Machine-learning estimates, not calculations

Task: estimate the surrogate r²SCAN+rVV10 result for a tetragonal Ta2Ni(110)/hexagonal CaAgP(10-10) junction (remark: this method failed a lab check: work of separation).
Answer: work of separation 3.1 J/m^2

Q: What does surrogate r²SCAN+rVV10 give for a FeB-type ZrGe(110)/cubic SrO(100) junction (remark: this method failed a lab check: work of separation)?
A: The work of separation is 0.99 J/m^2.

Task: estimate the surrogate r²SCAN+rVV10 result for an orthorhombic Cu3Sn(100)/orthorhombic Ta3N5(001) junction (remark: this method failed a lab check: work of separation).
Answer: work of separation 1.3 J/m^2

Q: What does surrogate r²SCAN+rVV10 give for an antiperovskite Ti3AlN(111)/cubic PdCu3(111) junction?
A: The work of separation is 3.87 J/m^2.

Q: What does surrogate r²SCAN+rVV10 give for a trigonal TiTe2(0001)/rhombohedral CuInO2(01-12) junction (remark: this method failed a lab check: work of separation)?
A: The work of separation is 0.54 J/m^2.

Q: What does surrogate r²SCAN+rVV10 give for a rhombohedral NiS(11-20)/tetragonal FePt(001) junction?
A: The work of separation is 3.59 J/m^2.

Q: What does surrogate r²SCAN+rVV10 give for a C15 ScNi2(111)/bcc Ta(110) junction?
A: The work of separation is 4.92 J/m^2.

Task: estimate the surrogate r²SCAN+rVV10 result for a trigonal AgScSe2(10-12)/monoclinic SrGa4O7(100) junction.
Answer: work of separation 1.26 J/m^2

Q: What does surrogate r²SCAN+rVV10 give for Fm-3m Co(111) on C2/m Nb6C5(11-1)?
A: The work of separation is 3.51 J/m^2.

Q: What does surrogate r²SCAN+rVV10 give for a rhombohedral YOF(0001)/cubic TbNiSb(100) junction?
A: The work of separation is 0.68 J/m^2.

Q: What does surrogate r²SCAN+rVV10 give for a δ-NbN(100)/rhombohedral Ti5Al2C3(0001) junction?
A: The work of separation is 3.59 J/m^2.

Q: What does surrogate r²SCAN+rVV10 give for a cubic ScSb(100)/rhombohedral BaTiF6(11-20) junction (remark: this method failed a lab check: work of separation)?
A: The work of separation is 0.38 J/m^2.

Q: What does surrogate r²SCAN+rVV10 give for a trigonal ZrTe2(0001)/TaN(11-20) [P-62m] junction?
A: The work of separation is 0.34 J/m^2.

Q: What does surrogate r²SCAN+rVV10 give for an AlB2-type YbSi2(11-20)/hexagonal Dy(10-11) junction?
A: The work of separation is 2.24 J/m^2.

Task: estimate the surrogate r²SCAN+rVV10 result for a B2 HoRh(100)/fcc Pb(111) junction.
Answer: work of separation 2.47 J/m^2

Task: estimate the surrogate r²SCAN+rVV10 result for a tetragonal Ta2Si(211)/fcc Ag(111) junction.
Answer: work of separation 2.67 J/m^2

Task: estimate the surrogate r²SCAN+rVV10 result for a β′-TaRu(101)/cubic Pd13Te3(111) junction.
Answer: work of separation 4.05 J/m^2

Q: What does surrogate r²SCAN+rVV10 give for a monoclinic In2Ge2O7(010)/rhombohedral AgInO2(01-12) junction?
A: The work of separation is 1.42 J/m^2.

Task: estimate the surrogate r²SCAN+rVV10 result for the Co2Si-structured Ni2Si(210)–Ag(001) interface (remark: this method has passed no lab check, and failed one on pairs that react).
Answer: work of separation 2.39 J/m^2

Task: estimate the surrogate r²SCAN+rVV10 result for Fm-3m NbN(100) on Cmcm CaPtO3(011) (remark: this method failed a lab check: work of separation).
Answer: work of separation 3.03 J/m^2

Q: What does surrogate r²SCAN+rVV10 give for a cubic YH2(110)/AuCu3-type TmIn3(110) junction?
A: The work of separation is 1.6 J/m^2.

Task: estimate the surrogate r²SCAN+rVV10 result for the Mn5Si3-structured Ti5Si3(10−10)–Ir(111) interface (remark: this method has passed no lab check, and failed one on pairs that react).
Answer: work of separation 5.53 J/m^2

Task: estimate the surrogate r²SCAN+rVV10 result for the W5Si3-structured Mo5Si3(101)–Pt(111) interface (remark: this method has passed no lab check, and failed one on pairs that react).
Answer: work of separation 4.71 J/m^2

Task: estimate the surrogate r²SCAN+rVV10 result for a hexagonal Nb2GaC(0001)/NiAs-type RhTe(10-10) junction.
Answer: work of separation 3.42 J/m^2